Surrogate-model predictions

## theta-Al2O3 (C2/m), Sn on Al's site next to interstitial Cl
ML-estimated HSE06 results
E_b (p-type limit, E_F = E_v, energy cost of separating the pair): -0.76 eV

## β-silicon nitride (#176), beryllium–oxygen defect pair (Be_Si–O_i)
surrogate HSE06 results
E_b (Be_Si^{2-} + O_i^{0} -> (Be_Si-O_i)^{2-}, energy cost of separating the pair): 0.77 eV

## wurtzite gallium(III) nitride, antimony–vacancy defect pair (Sb_Ga–v_N)
ML-HSE06 results
E_b (Sb_Ga^{2+} + v_N^{0} -> (Sb_Ga-v_N)^{2+}, energy cost of separating the pair): 1.19 eV

## wurtzite BeO (P63mc), Fe on Be's site next to interstitial Cl
ML-HSE06 results
E_b (Fe_Be^{0} + Cl_i^{+} -> (Fe_Be-Cl_i)^{+}, energy cost of separating the pair): 0.81 eV

## 4H-silicon carbide (#186), arsenic–chlorine defect pair (As_Si–Cl_Si)
ML-HSE06 results
E_b (neutral defects, energy cost of separating the pair): 1.43 eV

## wurtzite aluminum nitride (#186), manganese–hydrogen defect pair (Mn_Al–H_i)
ML-HSE06 results
E_b (Mn_Al^{-} + H_i^{-} -> (Mn_Al-H_i)^{2-}, energy cost of separating the pair): -0.38 eV

## low quartz (silicon dioxide), iron–magnesium defect pair (Fe_Si–Mg_Si)
ML-predicted HSE06 results
E_b (Fe_Si^{0} + Mg_Si^{+} -> (Fe_Si-Mg_Si)^{+}, energy cost of separating the pair): 1.59 eV

## zinc-blende InP (F-43m), Y on In's site next to interstitial N
ML-HSE06 results
E_b (p-type limit, E_F = E_v, energy cost of separating the pair): 0.38 eV